Surrogate-model predictions

cubic Na(110)/cubic ZrMo₂(110) junction by surrogate r2SCAN+rVV10 => work per unit area to separate the interface into two free surfaces 1.3 J m-2
P-3m1 Ge2As2Te5(0001) on I-42d SiO2(001) by surrogate r2SCAN+rVV10 => work per unit area to separate the interface into two free surfaces 0.4 J m-2
cubic LaMg(111)/tetragonal NdOBr(001) junction by surrogate r2SCAN+rVV10 (remark: this method failed a lab check: work of separation) => work per unit area to separate the interface into two free surfaces 0.5 J m-2
Fm-3m Pb(110) on Pnma LaBO3(101) by surrogate r2SCAN+rVV10 (remark: this method failed a lab check: work of separation) => work per unit area to separate the interface into two free surfaces 0.5 J m-2
cubic Rh₂P(111)/cubic Ca₃SnO(110) junction by surrogate r2SCAN+rVV10 (remark: this method failed a lab check: work of separation) => work per unit area to separate the interface into two free surfaces 1.7 J m-2
hexagonal TaB₂(101̄2)/trigonal BaZnO₂(101̄2) junction by surrogate r2SCAN+rVV10 (remark: this method failed a lab check: work of separation) => work per unit area to separate the interface into two free surfaces 2.5 J m-2
cubic CuS₂(100)/cubic BN(100) junction by surrogate r2SCAN+rVV10 (remark: this method failed a lab check: work of separation) => work per unit area to separate the interface into two free surfaces 1.3 J m-2
cubic TmIn₃(111)/monoclinic SrGa₄O₇(100) junction by surrogate r2SCAN+rVV10 (remark: this method failed a lab check: work of separation) => work per unit area to separate the interface into two free surfaces 2 J m-2
Fm-3m LaH2(111) on R-3m KYS2(0001) by surrogate r2SCAN+rVV10 (remark: this method failed a lab check: work of separation) => work per unit area to separate the interface into two free surfaces 0.2 J m-2
orthorhombic W₂C(101)/monoclinic NbAs₂(001) junction by surrogate r2SCAN+rVV10 => work per unit area to separate the interface into two free surfaces 4 J m-2
orthorhombic BaI₂(100)/orthorhombic CoAsS(010) junction by surrogate r2SCAN+rVV10 => work per unit area to separate the interface into two free surfaces 0.6 J m-2
Zr(0001)/MoSi₂(101) (molybdenum disilicide type) interface by surrogate r2SCAN+rVV10 (remark: this method has passed no lab check, and failed one on pairs that react) => reversible work per unit area to separate the interface into two free surfaces 4.2 J m-2
cubic ThNiSn(110)/orthorhombic AlTaO₄(010) junction by surrogate r2SCAN+rVV10 => work per unit area to separate the interface into two free surfaces 1.4 J m-2
I4/mcm Mo5Ge3(100) on P212121 ZnO2H2(101) by surrogate r2SCAN+rVV10 (remark: this method failed a lab check: work of separation) => work per unit area to separate the interface into two free surfaces 1.3 J m-2
Pm-3m LuMg(110) on Fm-3m NbN(100) by surrogate r2SCAN+rVV10 => work per unit area to separate the interface into two free surfaces 2.9 J m-2
hexagonal NbN(101̄1)/orthorhombic AgCu₂PS₄(010) junction by surrogate r2SCAN+rVV10 (remark: this method failed a lab check: work of separation) => work per unit area to separate the interface into two free surfaces 2.4 J m-2
P63/mmc Zr2InN(10-10) on P63/mmc Os(10-11) by surrogate r2SCAN+rVV10 => work per unit area to separate the interface into two free surfaces 2.9 J m-2
hexagonal C(0001)/orthorhombic Ag₅SbS₄(110) junction by surrogate r2SCAN+rVV10 (remark: this method failed a lab check: work of separation) => work per unit area to separate the interface into two free surfaces 0.3 J m-2
hexagonal TaSi₂(0001)/cubic AlAs(100) junction by surrogate r2SCAN+rVV10 (remark: this method failed a lab check: work of separation) => work per unit area to separate the interface into two free surfaces 2 J m-2
tetragonal FePt(101)/hexagonal TaB₂(0001) junction by surrogate r2SCAN+rVV10 => work per unit area to separate the interface into two free surfaces 5 J m-2